K in Ni at 500 K by ML-r2SCAN → free energy change per solute atom on segregation from the bulk to grain boundaries -2.02 eV